CsBi2VO6 (space group P312) by ML-HSE06 hybrid DFT → static dielectric constant 15.4